Estimated by a model fitted to DFT

{"compound": "LaMg(100) deposited on Ba3Nb2O8(01-12)", "method": "ML-r2SCAN+rVV10", "remark": "this method failed a lab check: work of separation", "work of separation [J/m²]": 0.96}
{"compound": "Sn(100) deposited on ZrOS(110)", "method": "ML-r2SCAN+rVV10", "remark": "this method failed a lab check: work of separation", "work of separation [J/m²]": 0.57}
{"compound": "Pt(111) deposited on LaH2(110)", "method": "ML-r2SCAN+rVV10", "work of separation [J/m²]": 2.87}
{"compound": "Ta(100) deposited on ZnSe(110)", "method": "ML-r2SCAN+rVV10", "remark": "this method failed a lab check: work of separation", "work of separation [J/m²]": 2.38}
{"compound": "Co2MnSi(111) deposited on TaSe3(10-1)", "method": "ML-r2SCAN+rVV10", "work of separation [J/m²]": 1.77}
{"compound": "BaCu2S2(100) deposited on Au2O3(010)", "method": "ML-r2SCAN+rVV10", "work of separation [J/m²]": 2.61}
{"compound": "WB(001) deposited on TaB2(10-11)", "method": "ML-r2SCAN+rVV10", "work of separation [J/m²]": 3.8}
{"compound": "Cmce Ga(001) on P43212 Cu2S(100)", "method": "ML-r2SCAN+rVV10", "remark": "this method failed a lab check: work of separation", "work of separation [J/m²]": 0.9}
{"compound": "CoSi2(110) deposited on ZnO(11-20)", "method": "ML-r2SCAN+rVV10", "remark": "this method failed a lab check: work of separation", "work of separation [J/m²]": 2.03}
{"compound": "YGe(010) deposited on Os(0001)", "method": "ML-r2SCAN+rVV10", "work of separation [J/m²]": 3.64}
{"compound": "F-43m LiAlSi(100) on F-43m InP(100)", "method": "ML-r2SCAN+rVV10", "work of separation [J/m²]": 3.27}
{"compound": "RuIn3(101) deposited on cubic SrZrO3(110)", "method": "ML-r2SCAN+rVV10", "work of separation [J/m²]": 0.98}
{"compound": "Ca(111) on MgCO3(10−14) (calcite structure)", "method": "ML-r2SCAN+rVV10", "remark": "this method failed a lab check: a work of adhesion's change between two substrates", "work of separation [J/m²]": 0.59}
{"compound": "Ta2B(001) deposited on NiB(010)", "method": "ML-r2SCAN+rVV10", "work of separation [J/m²]": 4.86}
{"compound": "Nb3Au(111) deposited on CuPN2(110)", "method": "ML-r2SCAN+rVV10", "remark": "this method failed a lab check: work of separation", "work of separation [J/m²]": 3.61}
{"compound": "hexagonal CdS(10-10) deposited on LaOF(101)", "method": "ML-r2SCAN+rVV10", "work of separation [J/m²]": 0.9}